Surrogate-model predictions

| Crystal | Symmetry | System | Functional | Result |
|---|---|---|---|---|
| monoclinic HfO2 | - | complex of substitutional Ti on the Hf site and the Be-on-Hf substitution at nearest-neighbour separation | ML-estimated HSE06 | Fermi-level-dependent binding energy at the host's own trapped hole's level 0.26 eV |
| 4H-SiC | P63mc | nearest-neighbor pair of a V_Si vacancy and P at a Si site | ML-predicted HSE06 | binding energy at E_F = mid-gap 0.66 eV |